Crystal & Space group & Case & Method & Remark & Result \\
\hline
orthorhombic gadolinium borate (GdBO3) & Imma & (121) facet, from the bulk band edges & ML-HSE & - & ionization potential 7.51 eV \\
triclinic PbV2(P2O7)2 & P-1 & - & ML-r²SCAN+U & without LO-TO splitting & highest-frequency Γ mode without LO–TO splitting 1239 cm^-1 \\
tetragonal SrO2(001)/monoclinic ScTaO4(010) interface & - & - & ML-r²SCAN+rVV10 & this method failed a lab check & separation work 0.77 J m-2 \\
K0.5Ag0.5TaO3/PbHf0.25Ti0.75O3 on PbHf0.5Ge0.5O3(001) & - & - & an ML model of a dielectric-dependent hybrid + spin-orbit coupling & this method failed a lab check & valence band offset of K0.5Ag0.5TaO3 with respect to PbHf0.25Ti0.75O3 -0.77 eV \\
amorphous Si21.6La10.4Zr6.6O39.9N21.5 & - & - & ML-r²SCAN+rVV10 & a learned potential made the glass & formation energy -2.62 eV atom⁻¹ \\
Fm-3m Li2O(111) on R-3m YOF(01-12) & - & - & ML-r²SCAN+rVV10 & this method failed a lab check & separation work 0.57 J m-2 \\
Ru solute in hcp Co at 850 K & - & - & ML-r²SCAN & - & segregation free energy at grain boundaries (ΔF_seg) -0.20 eV \\
amorphous Ti14.1La10.9Hf10.2O64.9 & - & - & ML-r²SCAN & a learned potential made the glass & zero-frequency dielectric constant 23.6 \\
monoclinic Ni5Zn3Al2 & C2/m & - & ML-r²SCAN & - & bulk elastic modulus 168 GPa \\
2L-NiSeO3 & - & - & ML-r²SCAN+rVV10 & this method failed a lab check & interfacial work of separation 0.344 J m-2 \\
Co12Pt4N3 & I4/mmm & (100) surface & ML-RPBE & - & E_ads(C) from RPBE 1.82 eV \\
orthorhombic Nd2InAl & Cmcm & - & ML-r²SCAN & - & rigidity modulus 31.2 GPa \\
monoclinic C12H11N3 & P21 & - & ML-r²SCAN+rVV10 & - & estimated bandgap energy 2.84 eV \\
amorphous arsenic-antimony-tellurium-sulfur (5 at.% As, 10 at.% Sb, 5 at.% Te and 80 at.% S) & - & - & an ML model of a learned potential & - & ρ_mass 2.87 g/cm3 \\
cubic LiSi2As3 & P-43m & - & ML-r²SCAN & - & bulk elastic modulus 61 GPa \\
tetragonal AuHf2Ga & P4/mmm & - & ML-GGA-PBEsol & - & resistivity ρ at 300 K 27.1 uOhm cm \\